Machine-learning estimates, not calculations

ML-r²SCAN+rVV10 run on ThRh3(110) [Pm-3m]/KTbS2(10-14) [R-3m] interface (remark: this method failed a lab check: work of separation) finished: ideal work of separation = 1.95 J m-2
ML-r²SCAN+rVV10 run on Mo(100) [Im-3m]/TaRu(111) [P4/mmm] interface finished: ideal work of separation = 5.15 J m-2
ML-r²SCAN+rVV10 run on Ca(001) on TaN(10−10) (tungsten carbide structure) (remark: this method has passed no lab check, and failed one on pairs that react) finished: ideal work of separation = 2.1 J m-2
ML-r²SCAN+rVV10 run on HfN(100) [Fm-3m]/Ru2Si(001) [Pnma] interface finished: ideal work of separation = 3.4 J m-2
ML-r²SCAN+rVV10 run on GeTe(111) [Fm-3m]/RbDyO2(0001) [R-3m] interface finished: ideal work of separation = 0.37 J m-2
ML-r²SCAN+rVV10 run on TaMoN(001) [P4/nmm]/CdSe(100) [F-43m] interface (remark: this method failed a lab check: work of separation) finished: ideal work of separation = 1.01 J m-2
ML-r²SCAN+rVV10 run on MoO2(010) [P21/c]/Bi4Se3(0001) [R-3m] interface finished: ideal work of separation = 0.39 J m-2
ML-r²SCAN+rVV10 run on Rb2S(110) [Fm-3m]/ZnSnF6(01-12) [R-3] interface finished: ideal work of separation = 0.65 J m-2
ML-r²SCAN+rVV10 run on TaN(10-11) [P-6m2]/AgGaS2(101) [I-42d] interface (remark: this method failed a lab check: work of separation) finished: ideal work of separation = 2.76 J m-2
ML-r²SCAN+rVV10 run on Be(0001) on Si-ended CoSi(111) (FeSi structure) (remark: this method has passed no lab check, and failed one on pairs that react) finished: ideal work of separation = 3.6 J m-2
ML-r²SCAN+rVV10 run on BaNbO3(100) [Pm-3m]/Ru2Si(001) [Pnma] interface finished: ideal work of separation = 2.69 J m-2
ML-r²SCAN+rVV10 run on Pm-3m TiRu(110) on Pbcn Mo2C(111) finished: ideal work of separation = 4.32 J m-2
ML-r²SCAN+rVV10 run on MoO2(101) [P42/mnm]/Bi2O2Se(112) [I4/mmm] interface (remark: this method failed a lab check: work of separation) finished: ideal work of separation = 0.83 J m-2
ML-r²SCAN+rVV10 run on PdCoO2(0001) [R-3m]/MgBr2(0001) [P-3m1] interface (remark: this method failed a lab check: work of separation) finished: ideal work of separation = 0.99 J m-2
ML-r²SCAN+rVV10 run on C2/m Hf2Te(001) on P63/mmc Ti2AlN(0001) finished: ideal work of separation = 2.64 J m-2
ML-r²SCAN+rVV10 run on PtSn2(111) [Fm-3m]/B6O(10-11) [R-3m] interface (remark: this method failed a lab check: work of separation) finished: ideal work of separation = 1.96 J m-2
ML-r²SCAN+rVV10 run on R-3m KDyS2(0001) on R-3m CdCN2(01-12) finished: ideal work of separation = 0.26 J m-2
ML-r²SCAN+rVV10 run on Os(10-11) [P63/mmc]/TiRe(100) [Pm-3m] interface finished: ideal work of separation = 6.16 J m-2
ML-r²SCAN+rVV10 run on TaN(10-10) [P-62m]/TaSe3(10-1) [P21/m] interface finished: ideal work of separation = 1.48 J m-2
ML-r²SCAN+rVV10 run on FePt(001) [P4/mmm]/Ga2O3(01-12) [R-3c] interface (remark: this method failed a lab check: work of separation) finished: ideal work of separation = 2.3 J m-2
ML-r²SCAN+rVV10 run on Im-3m Nb(110) on Pm-3m Ti3AlN(110) finished: ideal work of separation = 4.2 J m-2
ML-r²SCAN+rVV10 run on TiB2(0001) [P6/mmm]/AlAs(111)B [F-43m] interface (remark: this method failed a lab check: work of separation) finished: ideal work of separation = 3.68 J m-2
ML-r²SCAN+rVV10 run on SrTl(100) [Pm-3m]/V3Ge(100) [Pm-3n] interface finished: ideal work of separation = 2.1 J m-2
ML-r²SCAN+rVV10 run on P42/n Zr3Si(100) on Cmcm YSi(001) finished: ideal work of separation = 2.49 J m-2
ML-r²SCAN+rVV10 run on Pm-3m ErMg(100) on Pca21 ZrO2(100) (remark: this method failed a lab check: work of separation) finished: ideal work of separation = 3.01 J m-2
ML-r²SCAN+rVV10 run on TbHg(110) [Pm-3m]/ZrW2(110) [Fd-3m] interface finished: ideal work of separation = 3.41 J m-2
ML-r²SCAN+rVV10 run on LaGa2(10-11) [P6/mmm]/Na(110) [Im-3m] interface finished: ideal work of separation = 0.97 J m-2
ML-r²SCAN+rVV10 run on Ta2C(0001) [P-3m1]/PtCoO2(01-12) [R-3m] interface finished: ideal work of separation = 4.39 J m-2
ML-r²SCAN+rVV10 run on PdGa(100) [P213]/TiAl(101) [P4/mmm] interface finished: ideal work of separation = 3.09 J m-2
ML-r²SCAN+rVV10 run on Hf(10-11) [P63/mmc]/Sb(0001) [R-3m] interface finished: ideal work of separation = 2.05 J m-2
ML-r²SCAN+rVV10 run on PdP2O6(210) [Pmna]/SrCl2(111) [Fm-3m] interface finished: ideal work of separation = 1.04 J m-2
ML-r²SCAN+rVV10 run on CoAl(110) bonded to LaInO3(001) (remark: this method failed a lab check: a work of adhesion's change between two substrates) finished: ideal work of separation = 2.29 J m-2